Rough figures, taken from calculations and perturbed at random

Compound; Symmetry; System; Method; Remark; Result
wurtzite AlN; -; migration of the Cl interstitial, charge state +1; approximate DFT (r2SCAN); -; migration barrier in all three dimensions 1.56 eV
BAs; F-43m; Au migration by the interstitial mechanism, zinc-blende, charge -1; approximate hybrid DFT (HSE06); -; migration energy for two-dimensional diffusion in the (1 1 -1) plane 2.42 eV
monoclinic ZrO2; -; migration of the Ni interstitial, charge state +2; approximate DFT (r2SCAN); "At the highest saddle the closed shell isn't the lowest electronic state; If the spin changes on the way, to 2 unpaired electrons, the barrier in r2SCAN could be as low as 3.06 eV; If the spin changes on the way, to 2 unpaired electrons, the barrier in HSE06 could be as low as 2.79 eV"; migration energy for two-dimensional diffusion in the (1 0 0) plane 3.86 eV
bixbyite In2O3; -; migration of the Au interstitial, charge state +3; approximate DFT (r2SCAN); -; migration barrier in all three dimensions 1.79 eV
zincblende ZnSe; -; migration of the K interstitial, charge state +1; approximate DFT (r2SCAN); -; migration barrier in all three dimensions 1.23 eV
fluorite-type CaF2; -; v_Ca-mediated Be_Ca diffusion, charge state -2; approximate DFT (r2SCAN); -; migration barrier in all three dimensions 1.52 eV
wurtzite BeO; -; v_O-mediated F_O diffusion, charge state +3; approximate DFT (r2SCAN); The guest and the vacancy have formal charges of one sign, so they may repel, and be kept together only by the definition; migration energy for two-dimensional diffusion in the (0 0 1) plane 2.08 eV
LiTaO3; R3c; S migration by the vacancy mechanism, rhombohedral, on O's site, paired with a vacancy of O, charge +2; approximate DFT (r2SCAN); The lowest form's or the saddle's largest moves, in the smaller cell and then in HSE06, add up to over 0.8 Å, so HSE06's value is less sure; migration energy for two-dimensional diffusion in the (0 0 1) plane 2.13 eV
wurtzite GaN; -; v_Ga-mediated Zn_Ga diffusion, charge state -4; approximate DFT (r2SCAN); The guest and the vacancy have formal charges of one sign, so they may repel, and be kept together only by the definition; migration energy for two-dimensional diffusion in the (0 0 1) plane 1.7 eV
ordered zincblende SiGe; -; migration of the C interstitial, charge state 0; approximate DFT (r2SCAN); -; migration barrier in all three dimensions 0.37 eV
bixbyite Sc2O3; -; migration of the Sb interstitial, charge state +1; approximate DFT (r2SCAN); -; migration barrier in all three dimensions 2.62 eV
Ge; Fd-3m; He migration by the interstitial mechanism, diamond-cubic, charge 0; approximate DFT (r2SCAN); -; migration barrier in all three dimensions 0.86 eV
SiO2; P3221; Zn migration by the interstitial mechanism, α-quartz, charge 0; approximate hybrid DFT (HSE06); -; energy barrier for migration along [0 0 1] 0.54 eV
tetragonal SnO; -; migration of the Cr interstitial, charge state +1, unpaired electrons: 3; approximate DFT (r2SCAN); "If the spin changes on the way, to 5 unpaired electrons, the barrier in r2SCAN could be as low as 1.24 eV; If the spin changes on the way, to 5 unpaired electrons, the barrier in HSE06 could be as low as 1.06 eV"; migration energy for two-dimensional diffusion in the (0 0 1) plane 2.13 eV
zircon-type HfSiO4; -; migration of the Ag interstitial, charge state +1; approximate DFT (r2SCAN); -; energy barrier for migration along [0 0 1] 0.46 eV
ordered zincblende InGaAs2; -; migration of the Zn interstitial, charge state +2; approximate DFT (r2SCAN); -; migration energy for two-dimensional diffusion in the (0 0 1) plane 0.85 eV
Nb; Im-3m; He migration by the interstitial mechanism, bcc; approximate DFT (r2SCAN); -; migration barrier in all three dimensions 0.41 eV
zincblende BN; -; migration of the Ge interstitial, charge state +2; approximate hybrid DFT (HSE06); -; migration barrier in all three dimensions 5.35 eV
ordered ferroelectric HfZrO4; -; migration of the Co interstitial, charge state 0, unpaired electrons: 1; approximate hybrid DFT (HSE06); -; energy barrier for migration along [1 0 0] 1.81 eV
bixbyite Y2O3; -; migration of the S interstitial, charge state -2; approximate DFT (r2SCAN); In r2SCAN a form with the displaced host atom further from the guest, or the host further rearranged, lies up to 1.1 eV below the lowest compact form; migration barrier in all three dimensions 1.53 eV
wurtzite ZnO; -; v_Zn-mediated In_Zn diffusion, charge state -1; approximate hybrid DFT (HSE06); -; migration energy for two-dimensional diffusion in the (0 0 1) plane 1.44 eV
cuprite Cu2O; -; migration of the Mo interstitial, charge state +2; approximate DFT (r2SCAN); The search reached its limit of time before it had tried every likely hop, so a lower path is likelier than usual; migration barrier in all three dimensions 1.42 eV
polar orthorhombic HfO2; -; v_O-mediated N_O diffusion, charge state -1; approximate hybrid DFT (HSE06); "The program warned of excitonic_instability at the lowest form or on the highest hop, so an electronic state may not be the lowest; At the highest saddle the closed shell isn't the lowest electronic state; If the spin changes on the way, to 2 unpaired electrons, the barrier in HSE06 could be as low as 3.03 eV"; energy barrier for migration along [0 0 1] 3.24 eV
WC-type TaN; -; v_N-mediated P_N diffusion; approximate DFT (r2SCAN); -; migration energy for two-dimensional diffusion in the (0 0 1) plane 5.38 eV